Surrogate-model predictions

polar orthorhombic HfO2, Sr on Hf's site next to interstitial Co by estimated HSE06 → binding energy for E_F pinned at mid-gap 0.89 eV
β-SiC, zinc atom occupying a silicon site paired with an extra, interstitial nickel atom by estimated HSE06 → binding energy (positive if they attract) (Zn_Si(0) + Ni_i(+1) → Zn_Si–Ni_i(+1)) 1.53 eV